crystal, symmetry, case, theory, remark, result
In4Ag3MgCa2, No. 115, -, ML-r2SCAN meta-GGA, -, formation energy -0.30 eV per atom
a-Ti0.84Nb0.16O2.08, -, -, ML-r²SCAN+rVV10, a learned potential made the glass, modulus of elasticity in tension 115 GPa
BiSrO2Cl, No. 107, at 300 K, ML-r²SCAN+rVV10, -, kL (no isotope scattering) 3.3 W m⁻¹ K⁻¹
amorphous Ni63Si32Co5, -, -, ML-r2SCAN meta-GGA, a learned potential made the glass, dens. 7.43 g/cc
Mn2TcN, No. 194, -, ML-r2SCAN meta-GGA, -, formation energy -0.30 eV per atom
MoNiAsF5, No. 4, -, ML-HSE06 hybrid DFT, -, low-frequency dielectric constant 6.25
AgGe12Si16As3, No. 1, (010) slab, ML-r2SCAN meta-GGA, -, surface energy γ 1.08 J/m^2
BeMg3Se4, No. 31, -, ML-HSE06 hybrid DFT, -, predicted band gap 3.96 eV
Hg3B12Te2P12S, P-1, -, ML-DD-r²SCANH with spin-orbit coupling, -, predicted band gap 1.34 eV
TiCa3SiSe3S4, No. 12, -, ML-r²SCAN+rVV10, -, conduction-band effective mass 0.92 mₑ
BaSbO3, No. 187, "(11-22) slab, from the bulk band edges", ML-HSE06 hybrid DFT, -, ionisation energy 4.51 eV
Ti3SrMg2O9, No. 35, -, ML-r2SCAN meta-GGA, -, conduction-band effective mass 1.14 mₑ
Au3GdK2S9O6, No. 88, -, ML-HSE06 hybrid DFT, -, predicted band gap 3.01 eV
a-Si0.52B0.48OxNy (N/(N+O) = 0.43), -, -, ML-r²SCAN+rVV10, a learned potential made the glass, formation energy -1.91 eV per atom
a-Ag49S16Sb35, -, -, ML-r2SCAN meta-GGA, a learned potential made the glass, zero-frequency dielectric constant 27.7
La2Zn2Te2Mo2O15, No. 18, (001) slab, ML-r²SCAN+U+rVV10, -, ionisation energy 7.72 eV
body-centered cubic niobium metal, -, dilute Ge impurity, ML-r2SCAN meta-GGA, -, heat of solution ΔH_sol from the pure element -1.02 eV
Y5Si3 on CdS(10-10), -, -, ML-r²SCAN with HSE06 band edges, this method failed a lab check, Schottky barrier to the conduction band -0.13 eV
MoSe2 monolayer in contact with Ca2N, -, -, ML-r²SCAN+rVV10, -, unrelaxed interfacial cleavage energy 1.55 J/m^2
NiPt3Fe4, P21/m, "Ni and Pt on each other's sites, charge: 0", ML-r2SCAN meta-GGA, -, formation energy of a close antisite pair -0.03 eV
Sn4TiO6, P21/m, -, ML-r2SCAN meta-GGA, -, low-frequency dielectric constant 21.9
CaSr2P2, No. 36, -, ML-r2SCAN meta-GGA, -, low-frequency dielectric constant 14.4
"a-SiO2/a-HfO2 interface with Mg–Sc oxide interlayer (cation ratio 50:50, total cation dose 10.9×10¹⁴ cm⁻²)", -, -, ML-r2SCAN meta-GGA, a learned potential made the glass; this method failed a lab check; the HfO2 is largely crystalline, threshold-voltage change (ΔVTH) -0.256 V
SnC, F-43m, at 300 K, ML-r2SCAN meta-GGA, -, kL (no isotope scattering) 189 W m⁻¹ K⁻¹
K2GeO3 (potassium metagermanate), No. 36, "Va_O^0, O-rich", ML-HSE06 hybrid DFT, -, E_f 3.46 eV
Ti3Rh5 on diamond(001), -, -, ML-r2SCAN meta-GGA, -, interfacial energy 3.96 J/m^2
CuAs2O6, No. 162, C_As, ML-r²SCAN with HSE06 band edges, further charges may be stable, ε(-/0) − Ev 1.30 eV
monolayer PdSe2 on W(110), -, -, ML-r²SCAN+rVV10 with HSE06 band edges, this method failed a lab check, Schottky barrier to the conduction band 1.14 eV
Be3SiPb2O9, No. 55, -, ML-r2SCAN meta-GGA, without LO-TO splitting, maximum zone-center phonon frequency (no LO-TO splitting) 1026 cm-1
P-4m2 HgCdTe2(100) [zincblende (110)] on P-421m BaS3(001), -, -, ML-r²SCAN+rVV10 with HSE06 band edges, -, VBO (HgCdTe2 − BaS3) 1.30 eV
LaCuOS (lanthanum copper oxysulfide), No. 166, -, ML-HSE06 hybrid DFT, -, ion-clamped dielectric constant 5.88
PdGa contact to InP(100), -, -, ML-r2SCAN meta-GGA, -, interfacial energy 0.86 J/m^2